Machine-learning estimates, not calculations

ML-predicted r²SCAN+rVV10 predicts that Imm2 Cu2SnTe3(121) on P63/mmc Hf3Al3C5(0001) has an ideal work of separation (W_sep) of 1.8 J/m2.
ML-predicted r²SCAN+rVV10 gives the interface between Ba(110) and GaN(10−10) (remark: this method failed its lab check) a separation work of 1.7 J/m2.
ML-predicted r²SCAN+rVV10 predicts that W(111) (Im-3m) with a ScRh3(110) (Pm-3m) overlayer has an ideal work of separation (W_sep) of 5.93 J/m2.
ML-predicted r²SCAN+rVV10 predicts that Nd2O2Se(01-11) (P-3m1) with a LaCd(100) (Pm-3m) overlayer (remark: this method failed a lab check: work of separation) has an ideal work of separation (W_sep) of 1.45 J/m2.
ML-predicted r²SCAN+rVV10 gives Pt(111) (Fm-3m) with a Ti2O(01-11) (P-3m1) overlayer an ideal work of separation (W_sep) of 5.03 J/m2.
ML-predicted r²SCAN+rVV10 gives SrMg(111) (Pm-3m) with a Ti3O(0001) (P-31c) overlayer an ideal work of separation (W_sep) of 2.35 J/m2.
ML-predicted r²SCAN+rVV10 predicts that Ca3PN(100) (Pm-3m) with a BaMg2Bi2(10-11) (P-3m1) overlayer has an ideal work of separation (W_sep) of 1.06 J/m2.
ML-predicted r²SCAN+rVV10 predicts that NiS(11-20) (R3m) with a ZrW2(110) (Fd-3m) overlayer has an ideal work of separation (W_sep) of 4.21 J/m2.
ML-predicted r²SCAN+rVV10 predicts that As2SO6(001) (P2_12_12) with a BaNiO3(10-10) (P6_3/mmc) overlayer has an ideal work of separation (W_sep) of 0.56 J/m2.
ML-predicted r²SCAN+rVV10 predicts that Bi2MgO6(110) (P4_2/mnm) with a Ni3Si(110) (Pm-3m) overlayer (remark: this method failed a lab check: work of separation) has an ideal work of separation (W_sep) of 5 J/m2.
ML-predicted r²SCAN+rVV10 predicts that PrHg(100) (Pm-3m) with a TiSi2(001) (Cmcm) overlayer has an ideal work of separation (W_sep) of 2.44 J/m2.
ML-predicted r²SCAN+rVV10 predicts that ZnCr2O4(100) (Fd-3m) with a NiB(010) (Cmcm) overlayer (remark: this method failed a lab check: work of separation) has an ideal work of separation (W_sep) of 1.46 J/m2.
ML-predicted r²SCAN+rVV10 gives PtO2(110) (Pnnm) with an Ag2SiO3(011) (P2_12_12_1) overlayer an ideal work of separation (W_sep) of 1.16 J/m2.
ML-predicted r²SCAN+rVV10 gives the interface between In(101) and polar orthorhombic hafnia-type ZrO2(110) (remark: this method failed a lab check: a work of adhesion's change between two substrates) a separation work of 0.82 J/m2.
ML-predicted r²SCAN+rVV10 gives PdGe(011) (Pnma) with a Pa(110) (I4/mmm) overlayer an ideal work of separation (W_sep) of 3.18 J/m2.
ML-predicted r²SCAN+rVV10 predicts that GeTe(100) (Fm-3m) with a PdP2O6(010) (Pmna) overlayer has an ideal work of separation (W_sep) of 0.58 J/m2.
ML-predicted r²SCAN+rVV10 predicts that P63/mmc Nb2AlC(0001) on R-3m SrZrN2(10-14) (remark: this method failed a lab check: work of separation) has an ideal work of separation (W_sep) of 1.85 J/m2.
ML-predicted r²SCAN+rVV10 predicts that Ag2BaGeS4(100) (I-42m) with an Ir2Si(100) (Pnma) overlayer (remark: this method failed a lab check: work of separation) has an ideal work of separation (W_sep) of 1.68 J/m2.
ML-predicted r²SCAN+rVV10 gives Fm-3m NbN(100) on F-43m BP(100) (remark: this method failed a lab check: work of separation) an ideal work of separation (W_sep) of 3.13 J/m2.
ML-predicted r²SCAN+rVV10 gives Cmcm DyCl3(001) on P4/nmm PrOI(001) an ideal work of separation (W_sep) of 0.27 J/m2.
ML-predicted r²SCAN+rVV10 gives ZnSe(111)A (F-43m) with a NiMnSb(111) (F-43m) overlayer (remark: this method failed a lab check: work of separation) an ideal work of separation (W_sep) of 1.82 J/m2.
ML-predicted r²SCAN+rVV10 predicts that Mg2Sn(111) (Fm-3m) with a Ni3Se2(01-12) (R32) overlayer (remark: this method failed a lab check: work of separation) has an ideal work of separation (W_sep) of 0.72 J/m2.
ML-predicted r²SCAN+rVV10 gives the interface between Ba(110) and B2O3(01−11) (remark: this method failed a lab check: a work of adhesion's change between two substrates) a separation work of 0.74 J/m2.
ML-predicted r²SCAN+rVV10 gives CaO(100) (Fm-3m) with a Ni(110) (Fm-3m) overlayer (remark: this method failed a lab check: work of separation) an ideal work of separation (W_sep) of 1.01 J/m2.
ML-predicted r²SCAN+rVV10 predicts that Sn(110) (I4_1/amd) with a CuAu(101) (P4/mmm) overlayer has an ideal work of separation (W_sep) of 1.87 J/m2.
ML-predicted r²SCAN+rVV10 predicts that TiAl(101) (P4/mmm) with an YSi2(10-11) (P6/mmm) overlayer has an ideal work of separation (W_sep) of 2.52 J/m2.
ML-predicted r²SCAN+rVV10 predicts that Fm-3m PbSe(110) on Fm-3m K2O(110) has an ideal work of separation (W_sep) of 1.23 J/m2.
ML-predicted r²SCAN+rVV10 gives NaCl(100) (Fm-3m) with a MgAl2O4(110) (Fd-3m) overlayer an ideal work of separation (W_sep) of 0.65 J/m2.
ML-predicted r²SCAN+rVV10 gives Sb2Se3(100) (Pnma) with a ScPt(111) (Pm-3m) overlayer (remark: this method failed a lab check: work of separation) an ideal work of separation (W_sep) of 2.16 J/m2.
ML-predicted r²SCAN+rVV10 gives Fd-3m La2Sn2O7(100) on Fm-3m Ar(100) an ideal work of separation (W_sep) of 0.19 J/m2.
ML-predicted r²SCAN+rVV10 gives TaN(10-10) (P-6m2) with an Yb(111) (Fm-3m) overlayer an ideal work of separation (W_sep) of 2.39 J/m2.
ML-predicted r²SCAN+rVV10 gives Zr2InN(10-10) (P6_3/mmc) with a HoTl(110) (Pm-3m) overlayer an ideal work of separation (W_sep) of 1.64 J/m2.